Learned estimates of DFT results (not calculations)

We ran ML-r²SCAN on Y8Ga9Cu3Ni4 (space group P-1) and found that its bulk modulus B0 is 91 GPa.
When Li2FeTiO4 (space group Cc) is calculated with ML-r²SCAN+U, the bulk modulus B0 is 125 GPa.